Surrogate-model predictions

| formula | theory | remark | W_sep [J/m2] |
|---|---|---|---|
| R-3m B13C2(0001) on R-3 CaPtF6(01-12) | surrogate r2SCAN+rVV10 | this method failed a lab check: work of separation | 1.5 |
| tetragonal CuAl2(211)/ε-GaSe(0001) stack | surrogate r2SCAN+rVV10 | this method failed a lab check: work of separation | 0.4 |
| P63/mmc NbSe2(0001) on Fm-3m YSb(100) | surrogate r2SCAN+rVV10 | - | 0.7 |
| Pn-3m SiC2N4(100) on P42/mnm ZnF2(100) | surrogate r2SCAN+rVV10 | - | 1.2 |
| ScN(001) (rock salt type)–La(001) interface | surrogate r2SCAN+rVV10 | this method failed its lab check | 1.3 |
| cubic YSe(100)/tetragonal Mo2N(100) stack | surrogate r2SCAN+rVV10 | - | 1.7 |
| cubic HfC(100)/rhombohedral BaGeF6(10-10) stack | surrogate r2SCAN+rVV10 | this method failed a lab check: work of separation | 0.9 |
| rhombohedral SbI3(0001)/rhombohedral RbNdS2(0001) stack | surrogate r2SCAN+rVV10 | - | 0.3 |
| cubic LaRu2(100)/fluorite-type DyH2(110) stack | surrogate r2SCAN+rVV10 | - | 2.2 |
| α-Al(111)/cubic BaSnO3(110) stack | surrogate r2SCAN+rVV10 | this method failed a lab check: work of separation | 2.3 |
| hexagonal ZnS(0001)B/orthorhombic Ag3PS4(010) stack | surrogate r2SCAN+rVV10 | - | 0.4 |
| Fm-3m Ca(100) on P63/mcm Hf5Ge3(10-10) | surrogate r2SCAN+rVV10 | - | 1.9 |
| tetragonal V3B2(110)/cubic InP(110) stack | surrogate r2SCAN+rVV10 | this method failed a lab check: work of separation | 3.2 |
| tetragonal Ba2CaWO6(110)/tetragonal AgLaOS(102) stack | surrogate r2SCAN+rVV10 | - | 1.1 |
| CrSi2-type TaGe2(0001)/rhombohedral Ni3Se2(10-11) stack | surrogate r2SCAN+rVV10 | - | 2.1 |
| P63/mmc Be(0001) on Cmcm CaSO4(001) | surrogate r2SCAN+rVV10 | this method failed a lab check: work of separation | 0.4 |
| pyrochlore Bi2Ir2O7(111)/cubic Rb2PtCl6(111) stack | surrogate r2SCAN+rVV10 | this method failed a lab check: work of separation | 0.9 |
| P42/mnm TaO2(100) on P63/mmc Ti3Al(0001) | surrogate r2SCAN+rVV10 | - | 3.3 |
| PbWO4(101) (scheelite type)–Pt3Sn(111) interface | surrogate r2SCAN+rVV10 | this method failed a lab check: a work of adhesion's change between two substrates | 0.7 |
| cubic YB12(111)/cubic Li2Te(111) stack | surrogate r2SCAN+rVV10 | this method failed a lab check: work of separation | 0.8 |
| hexagonal WN(0001)/antifluorite Na2Te(110) stack | surrogate r2SCAN+rVV10 | this method failed a lab check: work of separation | 1.3 |
| cubic Laves phase YNi2(100)/orthorhombic Rb2Se3(010) stack | surrogate r2SCAN+rVV10 | this method failed a lab check: work of separation | 2.3 |
| P63/mmc Co(0001) on Pm-3m FeNi3(110) | surrogate r2SCAN+rVV10 | - | 4.2 |
| Pnma PdSi(011) on P21/c Pd7Se2(001) | surrogate r2SCAN+rVV10 | - | 3.1 |
| rhombohedral NaHoS2(10-14)/orthorhombic PrScO3(001) stack | surrogate r2SCAN+rVV10 | - | 1.1 |
| P21/c MoO2(10-1) on P-6m2 WC(11-20) | surrogate r2SCAN+rVV10 | - | 3.6 |
| P42/mnm MoO2(100) on I4/mmm TiAl3(101) | surrogate r2SCAN+rVV10 | - | 2.9 |
| monoclinic Pt6Si5(001)/orthorhombic KAuO2(001) stack | surrogate r2SCAN+rVV10 | this method failed a lab check: work of separation | 0.4 |
| Fd-3m PrPt2(111) on Pnma YScO3(110) | surrogate r2SCAN+rVV10 | this method failed a lab check: work of separation | 2.2 |
| tetragonal Ta2Ni(110)/monoclinic SrBi2O4(100) stack | surrogate r2SCAN+rVV10 | this method failed a lab check: work of separation | 2.5 |
| trigonal AgScSe2(10-12)/rhombohedral KNdTe2(0001) stack | surrogate r2SCAN+rVV10 | - | 0.4 |
| cubic BP(110)/cubic PtP2(110) stack | surrogate r2SCAN+rVV10 | - | 2.6 |